Within ML-r²SCAN, quasi-harmonic to first order, ordered Zr$_{0.25}$Ti$_{0.75}$O$_{2}$ (No. 13) is found to have a r2SCAN-calculated average linear thermal expansivity at room temperature of 7 ppm/°C.

Within ML-r²SCAN, quasi-harmonic to first order, Co$_{7}$Rh (No. 187) is found to have a r2SCAN-calculated average linear thermal expansivity at room temperature of 12 ppm/°C.

Al$_{2}$Si$_{7}$Ni$_{10}$Ge$_{5}$ (No. 129) was studied in ML-r²SCAN, quasi-harmonic to first order, where its r2SCAN-calculated average linear thermal expansivity at room temperature equals 11 ppm/°C.

Within ML-r2SCAN, W$_{2}$Ru$_{21}$B$_{6}$ (No. 225) is found to have an average linear thermal expansion coefficient at room temperature of 7 ppm/°C.

BaInO$_{3}$ (No. 221) was studied in ML-r2SCAN, where its average linear thermal expansion coefficient at room temperature equals 14 ppm/°C.

Within ML-r2SCAN, CaMn$_{2}$BSbPt$_{7}$ (No. 187) is found to have an average linear thermal expansion coefficient at room temperature of 11 ppm/°C.

Within ML-r2SCAN, MgBeB6 (Imma) is found to have an average linear thermal expansion coefficient at room temperature of 6 ppm/°C.

Within ML-r2SCAN, La$_{2}$Th$_{5}$Co$_{6}$N$_{7}$ (No. 65) is found to have an average linear thermal expansion coefficient at room temperature of 8 ppm/°C.